Estimated by a model fitted to DFT

surrogate HSE06 gives Mg on Ga's site next to interstitial O in wurtzite GaN (remark: shallow levels aren't counted) a CBM-referenced depth of ε(+1/0) of 2.99 eV.